Machine-learning estimates, not calculations

- TiAl(101) on YB6(111) (calcium hexaboride structure): ML-r²SCAN+rVV10 (remark: this method has passed no lab check, and failed one on pairs that react) ideal work of separation (W_sep) 3.08 J/m²
- film of YB2(10-10) (P6/mmm) on Ir2Si(001) (Pnma): ML-r²SCAN+rVV10 separation work 4.85 J/m²